# Machine-learning estimates (not first-principles results)

Compound  Space group  Case  Functional  Migration barrier [eV]
Cr5S8  C2/m  vacancy-mediated Cr self-diffusion, path: the easiest  ML-r2SCAN+rVV10 on a learned potential's paths  1.44
monoclinic perovskite lanthanum vanadite  -  vacancy-mediated La self-diffusion, ion charge: 3, path: the easiest  ML-r2SCAN+U on a learned potential's paths  2.87
K3Na2Mg4Au3O6  C2  Au migration by the vacancy mechanism, charge: 2, path: the easiest  ML-r2SCAN on a learned potential's paths  0.96
Ba2SiP4  I-42d  vacancy-mediated Si self-diffusion, ion charge: 3, path: the easiest  ML-r2SCAN+rVV10 on a learned potential's paths  1.48
Zn32Ta15AsO72  P3  interstitial Ta (Ta_i) diffusion, ion charge: 2, path: the easiest  ML-r2SCAN on a learned potential's paths  2.36
Zn4InCoO7  P63/mmc  interstitial Zn (Zn_i) diffusion, ion charge: 2, path: the easiest  ML-HSE06 on a learned potential's paths  0.68
C49 titanium digermanide  -  vacancy-mediated Ge self-diffusion, path: the easiest  ML-r2SCAN on a learned potential's paths  0.28
Mn2AlTi2  Cmmm  vacancy-mediated Ti self-diffusion, path: the easiest  ML-r2SCAN on a learned potential's paths  0.79
CuZrTiSe4  Imma  vacancy-mediated Cu self-diffusion, path: the easiest  ML-r2SCAN on a learned potential's paths  0.63
MgZnS2  Pmc21  interstitial Mg (Mg_i) diffusion, ion charge: 2, path: the easiest  ML-r2SCAN+rVV10 on a learned potential's paths  0.72
CrTa2O5N  Pmm2  interstitial Cr (Cr_i) diffusion, ion charge: 2, path: the easiest  ML-r2SCAN+U on a learned potential's paths  1.85
NbPSe  Immm  vacancy-mediated Se self-diffusion, path: the easiest  ML-r2SCAN on a learned potential's paths  1.38
Nd3InSe6  P21212  interstitial Nd (Nd_i) diffusion, ion charge: 1, path: the easiest  ML-r2SCAN on a learned potential's paths  1.32
SrZrWO6  P-31c  O migration by the vacancy mechanism, charge: -2, path: the easiest  ML-r2SCAN on a learned potential's paths  1.14
Pb3PtSe4  Pm-3m  vacancy-mediated Se self-diffusion, ion charge: -2, path: the easiest  ML-r2SCAN+rVV10 on a learned potential's paths  1.14
Ba2IrPtZn6  Fm-3m  vacancy-mediated Ba self-diffusion, path: the easiest  ML-r2SCAN on a learned potential's paths  1.06